Estimates, from a fitted model

Columns: ML-estimated band-gap energy [eV]; ML-estimated polycrystalline shear modulus [GPa]
Cs0.01Na0.99BiS2: 0.92, 24.0
KInTe3O8 (P-1): 3.94, 20.0
CaW0.12Mo0.88O4: 4.36, 37.3
Na2PtS2 (Cmc21): 1.58, 17.3
Ga2.88Ge0.12Fe: 0.44, 69
Ca0.9Sr1.4Ba0.6Tl1.96Cu2.14O8: 1.42, 49.7
Cu2SnPbS4: 1.36, 22.4
ZnSc2S2.72Se1.28: 1.82, 31.6
CdAgP2Se6: 1.91, 15.0
EuAl2Te4: 1.87, 16.2
Eu2CaO4: 3.62, 59
CuSc0.8Sn1.2S4: 1.00, 30.8
Ag9CsSe5: 0.53, 13.0
Ag2CdGeTeSe3: 1.17, 13.2
Eu4Br0.2Cl1.8S9O3 (P63): 1.54, 19.8
TlBi0.08In0.92S2: 2.04, 19.0
Sn0.99In0.0188Al0.0012Ga0.02Te: 0.27, 19.9
Al2Hg5Te8: 0.87, 15.3
Mg3Si2: 0.76, 43.8
Ho2.75Nd0.25ReO8: 2.16, 68
EuAg2GeSe4: 1.76, 15.2
Mg0.05Zn0.95PtTeO6: 2.57, 64
BiMnTeO: 0.58, 20.0
CsEu2AgS4: 1.48, 20.3